Estimated by a model fitted to DFT

surrogate r2SCAN+rVV10 run on Pmc21 AlInN2(110) [wurtzite (10-10)] on Cmcm BaPdS2(010) finished: work of interfacial separation = 1.64 J m⁻²
surrogate r2SCAN+rVV10 run on P4/mmm MnIr(112) on I-42d ZnSiAs2(110) (remark: this method failed a lab check: work of separation) finished: work of interfacial separation = 2.56 J m⁻²
surrogate r2SCAN+rVV10 run on C2/m Nb2Se(100) on P63/mmc Hf(10-11) finished: work of interfacial separation = 2.92 J m⁻²
surrogate r2SCAN+rVV10 run on R-3m Bi(0001) on R-3m NaTmS2(10-14) (remark: this method failed a lab check: work of separation) finished: work of interfacial separation = 0.36 J m⁻²
surrogate r2SCAN+rVV10 run on Zr(0001)/La2SiO5(100) (X1 oxyorthosilicate structure) (remark: this method failed a lab check: a work of adhesion's change between two substrates) finished: work of separation (WoS) = 1.61 J m⁻²
surrogate r2SCAN+rVV10 run on Ni(111) [Fm-3m] on a Bi2Te2Se(0001) [R-3m] substrate (remark: this method failed a lab check: work of separation) finished: work of interfacial separation = 1.46 J m⁻²
surrogate r2SCAN+rVV10 run on Mo3Si(100) [Pm-3n] on a PbSe(100) [Fm-3m] substrate (remark: this method failed a lab check: work of separation) finished: work of interfacial separation = 2.03 J m⁻²
surrogate r2SCAN+rVV10 run on YIr2(110) [Fd-3m] on an YB12(110) [Fm-3m] substrate finished: work of interfacial separation = 5.34 J m⁻²
surrogate r2SCAN+rVV10 run on LaPd3(111) [Pm-3m] on a Na3As(10-10) [P63/mmc] substrate (remark: this method failed a lab check: work of separation) finished: work of interfacial separation = 0.97 J m⁻²
surrogate r2SCAN+rVV10 run on Mo3Ge(100) [Pm-3n] on a Cr2O3(10-11) [R-3c] substrate (remark: this method failed a lab check: work of separation) finished: work of interfacial separation = 3.02 J m⁻²
surrogate r2SCAN+rVV10 run on YSb(100) [Fm-3m] on a Ta2Ni(211) [I4/mcm] substrate finished: work of interfacial separation = 2.55 J m⁻²
surrogate r2SCAN+rVV10 run on CrO2(110) [P42/mnm] on a ZnSe(110) [F-43m] substrate (remark: this method failed a lab check: work of separation) finished: work of interfacial separation = 0.74 J m⁻²
surrogate r2SCAN+rVV10 run on TiAl(101)/LaScO3(001) (orthorhombic perovskite structure) (remark: this method failed a lab check: a work of adhesion's change between two substrates) finished: work of separation (WoS) = 1.73 J m⁻²
surrogate r2SCAN+rVV10 run on TaAs(101) [I41md] on an Ir4Si5(001) [P21/m] substrate finished: work of interfacial separation = 3.02 J m⁻²
surrogate r2SCAN+rVV10 run on Pnma SnSe(100) on R-3m GeSb2Te4(0001) finished: work of interfacial separation = 0.33 J m⁻²
surrogate r2SCAN+rVV10 run on HfSe3(001) [P21/m] on a Sr3V2O8(01-12) [R-3m] substrate finished: work of interfacial separation = 0.31 J m⁻²
surrogate r2SCAN+rVV10 run on Sc4C3(110) [I-43d] on a LaAlO3(110) [Pm-3m] substrate finished: work of interfacial separation = 1.76 J m⁻²
surrogate r2SCAN+rVV10 run on F-43m ZnS(111)B on Pmn21 Cu2HgSiS4(010) finished: work of interfacial separation = 0.62 J m⁻²
surrogate r2SCAN+rVV10 run on Cu3NbS4(110) [P-43m] on a Cs2PbCl6(110) [Fm-3m] substrate finished: work of interfacial separation = 0.68 J m⁻²
surrogate r2SCAN+rVV10 run on InAs(100) [F-43m] on a MgH2(110) [P42/mnm] substrate finished: work of interfacial separation = 0.62 J m⁻²
surrogate r2SCAN+rVV10 run on Pmmn RuB2(100) on Pm-3m MgAu(110) finished: work of interfacial separation = 2.56 J m⁻²
surrogate r2SCAN+rVV10 run on P6/mmm MgB2(10-11) on Im-3m Nb(110) finished: work of interfacial separation = 3.61 J m⁻²
surrogate r2SCAN+rVV10 run on TmTl(110) [Pm-3m] on a CuAl(10-1) [C2/m] substrate finished: work of interfacial separation = 2.24 J m⁻²
surrogate r2SCAN+rVV10 run on YZn(111) [Pm-3m] on a Cu3Au(100) [Pm-3m] substrate finished: work of interfacial separation = 3.3 J m⁻²